1. LiLa2O2(AsO4) [P2/c]: ML-G0W0 with spin-orbit coupling estimated band gap 6.35 eV